Ga$_7$Se$_{10}$ [Fmmm, orthorhombic] (at 300 K) was studied in ML-r²SCAN+rVV10, where its Wigner coherence term as a percentage of total κ$_L$ equals 9.3.
Within ML-DFT-r2SCAN, ErSbO$_4$ [P$\bar{1}$, triclinic] (at 300 K) is found to have a Wigner coherence term as a percentage of total κ$_L$ of 7.5.
Within ML-DFT-r2SCAN, MgNd$_2$BaS$_5$ [I4/mcm, tetragonal] (at 300 K) is found to have a Wigner coherence term as a percentage of total κ$_L$ of 18.4.
Within ML-r²SCAN+rVV10, PaAg$_2$K$_2$Te$_4$ [C2/m, monoclinic] (at 300 K) is found to have a Wigner coherence term as a percentage of total κ$_L$ of 17.0.
Within ML-DFT-r2SCAN, H [R-3m] (at 300 K) is found to have a Wigner coherence term as a percentage of total κ$_L$ of 5.0.
Sn$_8$Ca$_5$Sr$_{15}$As$_{24}$ [P$\bar{1}$, triclinic] (at 300 K) was studied in ML-r²SCAN+rVV10, where its Wigner coherence term as a percentage of total κ$_L$ equals 21.8.
GeV$_3$O$_8$ [Cm, monoclinic] (at 300 K) was studied in ML-r²SCAN+U, where its Wigner coherence term as a percentage of total κ$_L$ equals 5.3.
Ni$_3$Li$_2$SbO$_8$ [R$\bar{3}$, rhombohedral] (at 300 K) was studied in ML-r²SCAN+U, where its Wigner coherence term as a percentage of total κ$_L$ equals 3.1.
Within ML-DFT-r2SCAN, Tl$_6$Ge$_4$S$_9$ [I4$_1$/a, tetragonal] (at 300 K) is found to have a Wigner coherence term as a percentage of total κ$_L$ of 52.5.
SnPtTe [P2$_1$3, cubic] (at 300 K) was studied in ML-r²SCAN+rVV10, where its Wigner coherence term as a percentage of total κ$_L$ equals 1.0.
Within ML-r²SCAN+U, Na2La4FeSbO12 [P-1] (at 300 K) is found to have a Wigner coherence term as a percentage of total κ$_L$ of 16.4.
Within ML-r²SCAN+U, Mn3Zn9N8O16 [Cm] (at 300 K) is found to have a Wigner coherence term as a percentage of total κ$_L$ of 9.5.
Within ML-DFT-r2SCAN, MgAs$_2$ [P2$_1$/c, monoclinic] (at 300 K) is found to have a Wigner coherence term as a percentage of total κ$_L$ of 1.8.
Within ML-DFT-r2SCAN, Y2Sc7MnTe3Se6 [R3] (at 300 K) is found to have a Wigner coherence term as a percentage of total κ$_L$ of 7.8.
Sm3MnAlS7 [P63] (at 300 K) was studied in ML-DFT-r2SCAN, where its Wigner coherence term as a percentage of total κ$_L$ equals 12.2.
Within ML-DFT-r2SCAN, Hg$_2$Ni$_2$LaAs$_2$O$_{10}$ [C2/c, monoclinic] (at 300 K) is found to have a Wigner coherence term as a percentage of total κ$_L$ of 21.8.